Estimates from a network trained on simulations for real and hypothetical materials (not first-principles results)

[ML-hybrid DFT (HSE06)] K2BeTeSe (space group R3): estimated band gap = 3.3 eV